Calculated results with some random noise added

rhombohedral LaAlO3 (space group R-3c), Si on Al's site next to a vacancy of O
functional: approximate hybrid DFT (HSE06)
binding energy of the complex (energy cost of separating the pair) for neutral pair from neutral constituents: 0.6 eV

Si, arsenic at a substitutional site neighboring tin at a substitutional site
functional: approximate hybrid DFT (HSE06)
binding energy of the complex (energy cost of separating the pair) for (As_Si–Sn_Si)⁺¹ formed from As_Si⁺¹ + Sn_Si⁰: -0.04 eV